Estimated by a model fitted to DFT

- β-Si3N4, vacancy left by a missing Si atom with the Sc_Si substitutional defect as its nearest neighbour: ML-HSE06 (remark: shallow levels aren't counted) -2/-3 level, VBM-referenced 2.43 eV
- α-Al2O3 in R-3c, Ga_Al-Co_i pair: surrogate HSE06 (remark: shallow levels aren't counted) E(-1/-2) − E_VBM 7.91 eV
- diamond, B on the C site next to an extra, interstitial Ni atom: ML-predicted HSE06 (remark: shallow levels aren't counted) ε(+1/0) − E_V 0.24 eV
- rutile TiO2 in P42/mnm, nearest-neighbor pair of Si at an O site and Ca at a Ti site: surrogate HSE06 (remark: shallow levels aren't counted) transition level above valence band (+2/0) 2.66 eV
- HfZrO4 in Pc, Re on Zr's site next to a vacancy of Zr, an ordered alloy: ML-estimated HSE06 (remark: shallow levels aren't counted) location of ε(-6/-7) above the valence band edge 5.53 eV
- β-Ga2O3, interstitial Mn atom and one S atom in place of a host O atom on neighbouring sites: surrogate HSE06 (remark: shallow levels aren't counted) E(+3/+2) − E_VBM 1.43 eV
- h-BN in P63/mmc, hexagonal, vanadium at an interstitial site neighboring sodium at an interstitial site: estimated HSE06 hybrid DFT (remark: shallow levels aren't counted) trap level E_t − E_v (3+/2+) 1.68 eV
- α-quartz SiO2, B replacing a Si atom paired with Y at a Si site: ML-estimated HSE06 (remark: shallow levels aren't counted) thermodynamic charge transition level (-1/-2) from the valence band 3.97 eV
- diamond-cubic Ge, 1NN complex of a single Br atom replacing Ge with the Co_i defect: ML-predicted HSE06 (remark: shallow levels aren't counted) +1/0 charge-state transition energy above the VBM 0.58 eV
- SiGe, ordered as zinc blende (the real alloy is random), Au at a Ge site next to B at a Ge site: ML-HSE06 (remark: shallow levels aren't counted) -1/-2 level, VBM-referenced 0.65 eV
- wurtzite AlN, Ag_Al-Y_Al complex: surrogate HSE06 (remark: shallow levels aren't counted) 0/-1 level relative to the VBM 1.24 eV
- bixbyite In2O3 in Ia-3, interstitial Mn next to interstitial Ni: surrogate HSE06 (remark: shallow levels aren't counted) energy of the +3/+2 transition above the valence band top 1.64 eV